Estimated by a model fitted to DFT

Yb3Si5 (10-11)/Pd3Te2 (010); ML-r2SCAN+rVV10; work of separation W_sep: 2.4 J m⁻²